Properties predicted by machine learning (not simulated directly)

Task: estimate the ML-HSE06 with spin-orbit coupling result for Ba3CaO4 [Amm2, No. 38].
Answer: predicted band-gap energy 3.52 eV

Q: What does ML-HSE06 give for Li3Sr2CuSi2O8 [P2_12_12, No. 18]?
A: The predicted band-gap energy is 3.85 eV.

Task: estimate the ML-HSE06 result for HfNF [P4_2nm, No. 102].
Answer: predicted band-gap energy 3.54 eV

Q: What does ML-HSE06 give for BaPd2Sb2 [I4/mmm, No. 139]?
A: The predicted band-gap energy is 0.00 eV.

Q: What does ML-HSE06 give for YAg4BiF12 [R-3]?
A: The predicted band-gap energy is 0.08 eV.

Task: estimate the ML-GW (G0W0@r²SCAN) result for Li5AlF8 [P4332].
Answer: predicted band-gap energy 11.26 eV

Task: estimate the ML-HSE06 result for BaTaIn5Ag2S12 [Aea2].
Answer: predicted band-gap energy 2.10 eV

Task: estimate the ML-HSE06 result for gallium(III) sulfide [Cc, No. 9].
Answer: predicted band-gap energy 2.91 eV

Q: What does ML-HSE06 give for Mn3Fe2O7 [Cmc21]?
A: The predicted band-gap energy is 1.55 eV.

Task: estimate the ML-HSE06 result for C14H15O22S4Al3 [P-1, No. 2].
Answer: predicted band-gap energy 4.75 eV

Q: What does ML-HSE06 give for MgZnSnGeP4 [I-4]?
A: The predicted band-gap energy is 2.01 eV.

Q: What does ML-HSE06 give for Rh2Pt8Ag [C2/m]?
A: The predicted band-gap energy is 0.00 eV.

Task: estimate the ML-HSE06 result for SrGaSc [Pnma, No. 62].
Answer: predicted band-gap energy 0.17 eV

Task: estimate the ML-GW (G0W0@r²SCAN) result for Nd6SeO12 [R-3] (remark: 4f levels left out).
Answer: predicted band-gap energy 4.18 eV

Q: What does ML-HSE06 give for Rb2Po [Fm-3m, No. 225]?
A: The predicted band-gap energy is 2.09 eV.

Task: estimate the ML-HSE06 result for Hf3Mg3Sn4O8F10 [P2_1/m, No. 11].
Answer: predicted band-gap energy 3.71 eV

Q: What does ML-HSE06 give for Li7NbN4 [P42/nmc]?
A: The predicted band-gap energy is 4.09 eV.

Task: estimate the ML-HSE06 result for Ti3H6C3SeO2 [P2_1, No. 4].
Answer: predicted band-gap energy 1.91 eV

Task: estimate the ML-HSE06 result for Sr2Y2Si2O [I4/mmm, No. 139].
Answer: predicted band-gap energy 0.00 eV

Q: What does ML-HSE06 give for C8H16LiNO [P-1]?
A: The predicted band-gap energy is 5.20 eV.

Q: What does an ML model of an optimally tuned hybrid with spin-orbit coupling give for Na7AgCl8 [P4/mmm, No. 123]?
A: The predicted band-gap energy is 6.21 eV.

Q: What does ML-PBE0 give for Sr15V(O2)16 [I4/mmm, No. 139]?
A: The predicted band-gap energy is 3.94 eV.

Q: What does ML-HSE06 give for xenotime-type neodymium phosphate (remark: 4f levels left out)?
A: The predicted band-gap energy is 7.62 eV.

Q: What does ML-HSE06 give for KNaCa2W2Re2O16 [P2, No. 3]?
A: The predicted band-gap energy is 4.30 eV.